These calculated values have been blurred a little, so none is exact

At the approximate r2SCAN meta-GGA level, diffusion of silicon-site boron via silicon vacancies in titanium disilicide (Fddd, orthorhombic) (C54) shows an Em along [1 1 0] of 0.09 eV. At the approximate HSE06 hybrid DFT level, diffusion of interstitial molybdenum in indium(III) oxide (Ia-3, cubic) (bixbyite, 3+ charge state, unpaired electrons: 3) (remark: At the lowest form or the saddle a carrier is only weakly bound, and spreads over much of the supercell) shows a migration barrier in all three dimensions of 1.99 eV. At the approximate HSE06 hybrid DFT level, N migration by the vacancy mechanism in AlAs (F-43m) (zinc-blende, on As's site, paired with a vacancy of As, charge -1) shows a migration barrier in all three dimensions of 2.07 eV. At the approximate r2SCAN meta-GGA level, diffusion of interstitial chlorine in YAG (Ia-3d, cubic) (garnet, 1- charge state) (remark: In r2SCAN a form with the displaced host atom further from the guest, or the host further rearranged, lies up to 0.7 eV below the lowest compact form) shows an Em along [1 -1 1] of 1.13 eV. According to approximate HSE06 hybrid DFT, diffusion of interstitial chlorine in boron nitride (F-43m, cubic) (zinc-blende, 1+ charge state) has a migration barrier in all three dimensions of 2.89 eV. According to approximate HSE06 hybrid DFT, diffusion of carbon-site oxygen via carbon vacancies in silicon carbide (P63mc, hexagonal) (4H, 2+ charge state) has a migration barrier in the (0 0 1) plane of 4.13 eV. At the approximate r2SCAN meta-GGA level, diffusion of nitrogen-site arsenic via nitrogen vacancies in titanium nitride (Fm-3m, cubic) (rock-salt) shows a migration barrier in all three dimensions of 3.56 eV. At the approximate r2SCAN meta-GGA level, P migration by the interstitial mechanism in Y2O3 (Ia-3) (bixbyite, charge +5) (remark: r2SCAN's barrier changed by -0.50 eV from the smaller supercell to the larger, so it may not be converged in the cell's size) shows a migration barrier in all three dimensions of 3.03 eV. At the approximate HSE06 hybrid DFT level, Na migration by the interstitial mechanism in InP (F-43m) (zinc-blende, charge +1) shows a migration barrier in all three dimensions of 0.61 eV. At the approximate r2SCAN meta-GGA level, diffusion of interstitial fluorine in gallium(III) oxide (C2/m, monoclinic) (β-phase, 1+ charge state) (remark: The lowest form's or the saddle's largest moves, in the smaller cell and then in HSE06, add up to over 0.8 Å, so HSE06's value is less sure; At the highest saddle the closed shell isn't the lowest electronic state) shows an Em along [0 1 0] of 1.77 eV. According to approximate HSE06 hybrid DFT, Br migration by the interstitial mechanism in ZnO (P63mc) (wurtzite, charge +1) (remark: In r2SCAN a form with the displaced host atom further from the guest, or the host further rearranged, lies up to 0.2 eV below the lowest compact form) has a migration barrier in the (0 0 1) plane of 0.84 eV. According to approximate r2SCAN meta-GGA, S migration by the vacancy mechanism in La2O3 (P-3m1) (hexagonal, on O's site, paired with a vacancy of O, charge 0) (remark: At the highest saddle the closed shell isn't the lowest electronic state; In r2SCAN a state with 2 unpaired electrons is lower at the lowest form or the saddle, and no path was calculated in it) has a migration barrier in the (0 0 1) plane of 2.94 eV. According to approximate HSE06 hybrid DFT, diffusion of interstitial gold in As2GaIn (P-4m2, tetragonal) (ordered zinc-blende, 1+ charge state) has a migration barrier in the (0 0 1) plane of 0.1 eV. According to approximate r2SCAN meta-GGA, diffusion of interstitial manganese in GeSi (F-43m, cubic) (ordered zinc-blende, 1+ charge state, unpaired electrons: 4) has a migration barrier in all three dimensions of 0.61 eV. According to approximate HSE06 hybrid DFT, diffusion of interstitial tantalum in zirconium silicate (I41/amd, tetragonal) (zircon-type, 2+ charge state, unpaired electrons: 1) has an Em along [0 0 1] of 0.56 eV. At the approximate r2SCAN meta-GGA level, diffusion of interstitial manganese in yttrium oxyfluoride (R-3m, rhombohedral) (rhombohedral, 2+ charge state, unpaired electrons: 5) (remark: In r2SCAN the search met a form with two or more host atoms on other elements' sites, 2.6 eV under the path's top) shows a migration barrier in the (0 0 1) plane of 3.18 eV.